Estimates for ideal, clean interfaces

At the estimated r2SCAN+rVV10 level, a film of β-Ta2N (0001) on orthorhombic BaCO3 (001) (remark: this method failed a lab check: work of separation) shows a work of separation of 0.8 J/m².
According to estimated r2SCAN+rVV10, a film of orthorhombic Cu3Sn (001) on orthorhombic YGe (010) has a work of separation of 2.2 J/m².
At the estimated r2SCAN+rVV10 level, I4/mcm CoSn2(101) on I41/a SrMoO4(101) (remark: this method failed a lab check: work of separation) shows a work of separation of 0.4 J/m².
According to estimated r2SCAN+rVV10, Pm-3m LaSn3(110) on P63/mmc Mg(0001) has a work of separation of 1.1 J/m².
At the estimated r2SCAN+rVV10 level, P21/m ZrTe3(10-1) on Im-3m W(110) shows a work of separation of 2.4 J/m².
According to estimated r2SCAN+rVV10, a film of orthorhombic CaAg (010) on tetragonal Ta3B2 (110) has a work of separation of 2.2 J/m².
At the estimated r2SCAN+rVV10 level, P212121 Ag2SiO3(011) on P42/mnm MgF2(100) shows a work of separation of 0.8 J/m².
At the estimated r2SCAN+rVV10 level, a film of orthorhombic YSi (010) on Pu2C3-type Y2C3 (110) shows a work of separation of 1.9 J/m².
According to estimated r2SCAN+rVV10, a film of cubic ZrMo2 (110) on hexagonal NiSb (10-10) has a work of separation of 3.6 J/m².
According to estimated r2SCAN+rVV10, Cmce Ga(111) on I41/amd YPO4(100) (remark: this method failed a lab check: work of separation) has a work of separation of 0.6 J/m².
According to estimated r2SCAN+rVV10, a film of oP10-CrB4 (101) on tetragonal V3B2 (201) has a work of separation of 4.4 J/m².
At the estimated r2SCAN+rVV10 level, Fm-3m PbS(100) on Immm K2PtS2(011) shows a work of separation of 0.4 J/m².
At the estimated r2SCAN+rVV10 level, Fm-3m YSb(100) on Fm-3m Ag(100) shows a work of separation of 1.3 J/m².
At the estimated r2SCAN+rVV10 level, a film of tetragonal Zr5Te4 (110) on hexagonal Mg (10-11) shows a work of separation of 1 J/m².
At the estimated r2SCAN+rVV10 level, a film of monoclinic Pd7Se2 (100) on cubic Co2MnSi (110) shows a work of separation of 3.1 J/m².
According to estimated r2SCAN+rVV10, a film of orthorhombic SrCO3 (001) on tetragonal CsAgO (101) has a work of separation of 0.6 J/m².